A fitted model's guesses for known or invented materials

- CaCN2 (calcium cyanamide) (I-4m2, #119): ML-HSE06 refractive index anisotropy (Δn) 0.440
- SrCuScS3 (Cmcm, #63), at 300 K: ML-r2SCAN lattice thermal conductivity κl in the c direction 2.52 W/mK
- O18H12CuIN6S2 (P-1, #2): ML-r²SCAN+rVV10 energy separation between the two lowest conduction bands 0.40 eV
- Ni3Cu4Al2 (C2/m): ML-r2SCAN plasmonic quality factor −ε1/ε2 at 633 nm 0.55
- Fr3Ta3NiO11 (Amm2): ML-r2SCAN elastic modulus c33 191 GPa
- Zr4C3N (Pm-3m, #221): ML-r2SCAN mass density 6.73 g/cm^3
- NbCuGa2 (P4/mmm, #123): ML-r2SCAN elastic modulus c33 256 GPa
- Ca2Sc2O5 (P4/mmm): ML-r2SCAN longitudinal sound velocity 7.05 km s⁻¹
- Ta4AuN2Ga (P-6m2, #187): ML-r2SCAN total DOS at the Fermi energy calculated with SOC 0.335 per eV per atom
- K5YMo4O16 (Pca21, #29): ML-r²SCAN shifted to the HSE06 gap long-wavelength birefringence 0.0097
- CaAg2Ga (Pnma, #62): ML-r2SCAN reflectance at 450 nm 63.0 %
- Mg2MnPd3Rh3 (P1, #1): ML-r2SCAN lowest free-carrier plasma energy 2.38 eV
- NdMg2(111) on top of HfGeTe4(010): ML-r²SCAN+rVV10 d_min (film–substrate) 2.82 Å
- Cs3RbPtSe (C2, #5): ML-DD-r²SCANH with spin-orbit coupling difference between the lowest direct and fundamental band gaps (E_dir − Eg) in DD-r2SCANH 0.047 eV
- Hf10GeSb6 (P-31m, #162): ML-r2SCAN 700–1350 nm absorption cross section per volume of a sphere in water in the small-particle limit 5.12 μm²/μm³
- NaSn3SbS5 (R3m): ML-r²SCAN+rVV10 electron DOS effective mass 0.62 m_0